Surrogate-model predictions

crystal; space group; case; functional; remark; result
monoclinic zirconium oxide; P2_1/c; Cu_i–H_i center; estimated HSE06; shallow levels aren't counted; (0/2-) CTL above the VBM 4.93 eV
wurtzite GaN; P63mc; Y on Ga's site next to a vacancy of Ga; ML-estimated HSE06; shallow levels aren't counted; (-/2-) CTL above the VBM 1.8 eV
hafnium dioxide; Pca2_1; Sr_Hf–Fe_i center; ML-predicted HSE06; shallow levels aren't counted; (0/-) CTL above the VBM 3.07 eV
α-Al2O3; R-3c; C on Al's site next to interstitial Ni; estimated HSE06; shallow levels aren't counted; (2+/+) CTL above the VBM 2.92 eV
HfSiO4; I41/amd; F on O's site next to interstitial N; surrogate HSE06; shallow levels aren't counted; (2+/+) CTL above the VBM 1.94 eV
alpha-quartz SiO2; P3221; O on Si's site next to Y on Si's site; ML-HSE06; shallow levels aren't counted; (0/-) CTL above the VBM 2.91 eV
rutile germanium oxide; P4_2/mnm; C_O–Cu_Ge center; ML-HSE06; shallow levels aren't counted; (3+/2+) CTL above the VBM 1.5 eV
beta-gallia; C2/m; V_Ga–F_i center; estimated HSE06; shallow levels aren't counted; (2-/4-) CTL above the VBM 2.81 eV